Surrogate-model predictions

[surrogate r²SCAN+rVV10] InBi (001) covered by Nb3Se4 (10-10): work of separation = 0.81 J/m²
[surrogate r²SCAN+rVV10] SrSnO3 (001) covered by Pt3Si (10-1) (remark: this method failed a lab check: work of separation): work of separation = 1.68 J/m²
[surrogate r²SCAN+rVV10] Fm-3m Al(111) on P6222 NbSi2(10-10): work of separation = 2.7 J/m²
[surrogate r²SCAN+rVV10] Fd-3m HfW2(111) on P63/mmc MoTe2(0001) (remark: this method failed a lab check: work of separation): work of separation = 1.82 J/m²
[surrogate r²SCAN+rVV10] CaCO3 (0001) covered by GaF3 (0001): work of separation = 1.46 J/m²
[surrogate r²SCAN+rVV10] Cu3Al (001) covered by TaTe2 (20-1): work of separation = 0.94 J/m²
[surrogate r²SCAN+rVV10] BaZnOS (110) covered by Ag3AsSe3 (11-20): work of separation = 0.87 J/m²
[surrogate r²SCAN+rVV10] Cu3Au (110) covered by δ-NbN (100): work of separation = 1.99 J/m²
[surrogate r²SCAN+rVV10] TaC (100) covered by Yb (110): work of separation = 1.77 J/m²
[surrogate r²SCAN+rVV10] Ag2ZnSnS4 (001) covered by CaO (100): work of separation = 0.72 J/m²
[surrogate r²SCAN+rVV10] TiIr3 (110) covered by Ni2B (101): work of separation = 5.11 J/m²
[surrogate r²SCAN+rVV10] Tm (10-10) covered by Nb5Ge3 (211): work of separation = 3.16 J/m²
[surrogate r²SCAN+rVV10] tetragonal MoO2 (001) covered by Pr (0001): work of separation = 2.99 J/m²
[surrogate r²SCAN+rVV10] CoAl (110)–YTaO4 (−111) interface (remark: this method failed a lab check: a work of adhesion's change between two substrates): work of separation = 0.85 J/m²
[surrogate r²SCAN+rVV10] Ti2O (0001) covered by PdGa (110): work of separation = 3.92 J/m²
[surrogate r²SCAN+rVV10] TaMoN (001) covered by LaPd3 (100): work of separation = 2.24 J/m²
[surrogate r²SCAN+rVV10] SrIn2P2 (0001) covered by YH2 (111) (remark: this method failed a lab check: work of separation): work of separation = 1.57 J/m²
[surrogate r²SCAN+rVV10] Nb2GaC (0001) covered by Co2FeAl (100): work of separation = 5.54 J/m²
[surrogate r²SCAN+rVV10] SrTe (100) covered by ThNiSn (110): work of separation = 0.87 J/m²
[surrogate r²SCAN+rVV10] Zr (0001)–VC (001) interface (remark: this method has passed no lab check, and failed one on pairs that react): work of separation = 4.07 J/m²
[surrogate r²SCAN+rVV10] PtAl (100) covered by Dy (10-11): work of separation = 3.19 J/m²
[surrogate r²SCAN+rVV10] Pd4S (110) covered by NiS (11-20): work of separation = 2.28 J/m²
[surrogate r²SCAN+rVV10] Bi (0001)–Ni2Si (101) interface (remark: this method has passed no lab check, and failed one on pairs that react): work of separation = 1.48 J/m²
[surrogate r²SCAN+rVV10] TaGe2 (10-10) covered by NiB (110): work of separation = 3.28 J/m²